Approximate values: calculated results with some random noise added.

The value we adopt for the approximate r2SCAN+rVV10 unrelaxed W_sep of the monolayer InSe/Ni(100) interface (remark: the sheet didn't stay whole) is 2.16 J m⁻².
This section concerns a B–Al defect pair (BMg–AlMg) in MgO (Fm-3m) (remark: Al_Mg–B_Mg can rearrange into a lower defect), whose pairing energy (Al_Mg• + B_Mg• → (Al_Mg-B_Mg)••, positive if bound) in approximate DFT-r2SCAN is about 0.16 eV.
Approximate DFT-HSE06 | a W–Ga defect pair (WHf–GaHf) in ordered Hf0.5Zr0.5O2 (Pc, long-range-ordered alloy) (remark: a level of Ga_Hf–W_Hf may be missing) | pairing energy (neutral pair from neutral constituents, positive if bound) | about 3.03 eV
Note on Pm-3m YPd3(111) on Pnma SrCaSn(001) (remark: this method failed a lab check: a barrier's change between two metals on one substrate): EF − Ev at the interface with approximate r2SCAN+rVV10 with HSE06 band edges is 0.4 eV.
Entry for the Mo(Cu) alloy at 400 K: approximate DFT-r2SCAN free energy of grain boundary segregation = -1.06 eV.
System: BP(110)/Sb2S3(100); functional: approximate r2SCAN+rVV10 with HSE06 band edges; valence band offset (film relative to the substrate): 0.22 eV.
For the chlorine interstitial defect at the interface formed by Si0.75Ge0.25 on the (001) face of silicon (1.69 x 10^14 cm^-2) (remark: the alloy is an ordered stand-in), the ΔE (main interface site → interstitial site in bulk Si0.75Ge0.25) at the approximate DFT-HSE06 level of theory is 0.0 eV.
